Surrogate-model predictions

surrogate r2SCAN meta-GGA run on tetragonal ZrO₂ [No. 137], interstitial Ti diffusion, charge state +4 finished: migration barrier = 2.39 eV
ML-HSE06 hybrid DFT run on wurtzite GaN, F interstitial paired with substitutional Mo on the Ga site (remark: shallow levels aren't counted) finished: (0/+1) charge transition level above the VBM = 1.96 eV
ML-HSE06 hybrid DFT run on zinc blende ZnSe [No. 216], migration of the Ti(Zn)–V(Zn) pair, charge state 0 finished: migration barrier = 1.55 eV
estimated HSE06 hybrid DFT run on monoclinic HfO₂, substitutional N on the O site paired with substitutional B on the Hf site (remark: shallow levels aren't counted) finished: (+2/+3) charge transition level above the VBM = 1.52 eV
ML-r2SCAN meta-GGA run on CaF2 [Fm-3m], Re migration by the vacancy mechanism, fluorite-type, on Ca's site, paired with a vacancy of Ca, charge 0 finished: migration barrier = 2.93 eV
surrogate HSE06 hybrid DFT run on tetragonal SrTiO₃, Ti-site vacancy paired with substitutional Ga on the Ti site (remark: shallow levels aren't counted) finished: (-5/-1) charge transition level above the VBM = 1.33 eV
ML-HSE06 hybrid DFT run on zinc blende InP, substitutional I on the P site paired with substitutional Cl on the P site finished: binding energy of the complex (isolated defects minus complex) for Cl(P)⁺² + I(P)⁺² → (Cl(P)–I(P))⁺⁴ = -1 eV
estimated HSE06 hybrid DFT run on alpha-Al2O3 [R-3c], Li on Al's site next to a vacancy of O (remark: shallow levels aren't counted) finished: (0/+1) charge transition level above the VBM = 0.75 eV
ML-estimated HSE06 hybrid DFT run on alpha-quartz GeO₂ [No. 152], substitutional Ga on the O site paired with substitutional F on the O site (remark: shallow levels aren't counted) finished: (-2/0) charge transition level above the VBM = 4.82 eV
surrogate HSE06 hybrid DFT run on diamond cubic Si, Be interstitial paired with a substitutional As impurity finished: binding energy of the complex (isolated defects minus complex) for As(Si)⁺¹ + Beᵢ⁰ → (As(Si)–Beᵢ)⁺¹ = 0.29 eV
ML-predicted HSE06 hybrid DFT run on zinc blende GaAs [No. 216], vanadium interstitial paired with substitutional C on the Ga site finished: binding energy of the complex (isolated defects minus complex) for C(Ga)⁺¹ + vanadiumᵢ⁰ → (C(Ga)–vanadiumᵢ)⁺¹ = 0.93 eV
ML-estimated HSE06 hybrid DFT run on wurtzite AlN [No. 186], migration of the Sb(Al)–V(Al) pair, charge state -1 finished: migration barrier = 3 eV
ML-estimated HSE06 hybrid DFT run on C-type Y₂O₃, K interstitial paired with an O-site vacancy finished: binding energy of the complex (isolated defects minus complex) for V(O)⁰ + Kᵢ⁺¹ → (V(O)–Kᵢ)⁺¹ = 0.49 eV
ML-predicted HSE06 hybrid DFT run on zinc blende Si₀.₅Ge₀.₅, substitutional Cu on the Si site paired with substitutional Co on the Ge site, ordered mixed crystal (remark: shallow levels aren't counted) finished: (-1/0) charge transition level above the VBM = 0.29 eV
ML-estimated HSE06 hybrid DFT run on rutile SnO₂, substitutional Nb on the Sn site paired with substitutional Ge on the Sn site finished: binding energy of the complex (isolated defects minus complex) for Fermi level at the conduction band minimum = 0.08 eV
ML-predicted HSE06 hybrid DFT run on ceria (CeO2) [Fm-3m], C on O's site next to interstitial Li finished: binding energy of the complex (isolated defects minus complex) for C(O)⁺² + Liᵢ⁺¹ → (C(O)–Liᵢ)⁺³ = 0.07 eV